# Approximate values from a learned model for possibly hypothetical materials

When P4/mmm FePd(100) on I4/mmm Sr2TiO4(110) is calculated with ML-r2SCAN+rVV10 (remark: this method failed a lab check), the work of separation per unit area is 1.57 J/m².

We ran ML-r2SCAN+rVV10 on P-3m1 MgBr2(0001) on Fm-3m Rb2O(110) (remark: this method failed a lab check) and found that its work of separation per unit area is 0.18 J/m².

When ZnSiO3(100) on top of CrB4(101) is calculated with ML-r2SCAN+rVV10 (remark: this method failed a lab check), the work of separation per unit area is 1.69 J/m².

When BiS2(10-1) on top of Si(110), coincidence cell 2 is calculated with ML-r2SCAN+rVV10 (remark: this method failed a lab check), the work of separation per unit area is 1.93 J/m².

When MoB2(10-14) on top of BaSe3(100) is calculated with ML-r2SCAN+rVV10 (remark: this method failed a lab check), the work of separation per unit area is 1.72 J/m².

When Al(110) on top of BaCO3(100) is calculated with ML-r2SCAN+rVV10 (remark: this method failed a lab check), the work of separation per unit area is 0.66 J/m².

We ran ML-r2SCAN+rVV10 on I-4 Ti3Ge(110) on P3221 SiO2(01-11), fit 4 (remark: this method failed a lab check) and found that its work of separation per unit area is 2.42 J/m².

We ran ML-r2SCAN+rVV10 on NbGa3(001) on top of SiSe2(010) (remark: this method failed a lab check) and found that its work of separation per unit area is 0.61 J/m².